| Formula | Theory | Remark | ρ [g/cm³] |
|---|---|---|---|
| FeMoLiP glass (atomic ratio Fe:Mo:Li:P = 63:10:10:17) | ML-r2SCAN | a learned potential made the glass | 6.77 |
| amorphous La–Si–O (38.6 at.% La, 1.2 at.% Si and 60.2 at.% O) | ML-r²SCAN+rVV10 | a learned potential made the glass | 6.15 |